{"compound": "AgAlGeTe4", "space_group": "I-4", "method": "ML-r2SCAN+rVV10 and r2SCAN", "elastic stiffness C11 [GPa]": 52}